README: all listed values are machine-learned estimates of what the stated method would give and should not be cited as calculations or measurements. Some random noise has been added.

Based on surrogate DFT-r2SCAN, the work of separation (relaxed separated slabs minus the joined interface, per unit area, with the impurity on its preferred side) for the CuAu(101)/Ti-terminated aluminium diboride-type TiB<sub>2</sub>(0001) junction incorporating an amount of Cr equivalent to 1/3 ML (remark: not checked against measurements) is estimated at 3.0 J/m².
Within surrogate r2SCAN+rVV10, the interfacial work of separation (both surfaces relaxed, impurity retained by the one that binds it more strongly) for Ni(111) on spinel-type ZnAl<sub>2</sub>O<sub>4</sub>(001) with C impurities at 3.1e14 cm⁻² where the two meet (remark: this method failed a lab check: a work of adhesion's change between two substrates) comes to 1.29 J/m².
In the surrogate DFT-r2SCAN description of an overlayer of Ir(111) on ruthenium diboride-type OsB<sub>2</sub>(210) with a sheet density of 1.0e15 O atoms per cm² at the buried interface (remark: not checked against measurements), the relaxed separation work (lower of the values for leaving the impurity on the film or on the substrate) is 0.7 J/m².
For a system consisting of a layer of In(101) on a substrate of aluminium diboride-type MgB<sub>2</sub>(10-11) with Cl at a coverage of 1.00 ML sandwiched between them (remark: this method has passed no lab check, and failed one on pairs that react), the surrogate r2SCAN+rVV10 work of separation (relaxed separated slabs minus the joined interface, per unit area, with the impurity on its preferred side) is about 0.59 J/m².
